Formula  Method  Schottky barrier to the conduction band [eV]
interface between Rh(111) and LiGaO$_2$(100)  ML-r²SCAN+rVV10 with HSE06 band edges  2.0
interface between Pb(001) and ZnF$_2$(100)  ML-r²SCAN+rVV10 with HSE06 band edges  0.3
interface between Co(0001) and LaGaO$_3$(010)  ML-r²SCAN+rVV10 with HSE06 band edges  2.7
interface between Ag(001) and BeO(10$\bar{1}$0)  ML-r²SCAN+rVV10 with HSE06 band edges  5.1